Au2Cd3 (Cmcm, no. 63) was studied in ML-r2SCAN meta-GGA, where its room-temperature resistivity equals 8 μΩ cm. RbRu2O2 (I4/mmm, no. 139) was studied in ML-r2SCAN meta-GGA, where its room-temperature resistivity equals 23 μΩ cm. Ir4Sn5 (P2_1/m, no. 11) was studied in ML-r2SCAN meta-GGA, where its room-temperature resistivity equals 30 μΩ cm. ZrCuSb (F-43m) was studied in ML-PBEsol+SOC, where its room-temperature resistivity equals 56 μΩ cm. Within ML-r2SCAN meta-GGA, NbPtSb (P-6m2, no. 187) is found to have a room-temperature resistivity of 65 μΩ cm. Within ML-r2SCAN meta-GGA, BiGe4Te5 (Immm, no. 71) is found to have a room-temperature resistivity of 66 μΩ cm. BaAg3As5 (Cmcm, no. 63) was studied in ML-r2SCAN meta-GGA, where its room-temperature resistivity equals 70 μΩ cm. Within ML-r2SCAN meta-GGA, Ce3Te4 (I-43d) is found to have a room-temperature resistivity of 194 μΩ cm. ThTi2Zn4GaIr (I4mm, no. 107) was studied in ML-r2SCAN meta-GGA, where its room-temperature resistivity equals 62 μΩ cm. Within ML-r2SCAN meta-GGA, Ti2Ag (I4/mmm) is found to have a room-temperature resistivity of 21 μΩ cm. CoVN (Pnma, no. 62) was studied in ML-DFT (PBEsol), where its room-temperature resistivity equals 61 μΩ cm. Mg2Ga (P-62m, no. 189) was studied in ML-r2SCAN meta-GGA, where its room-temperature resistivity equals 17 μΩ cm.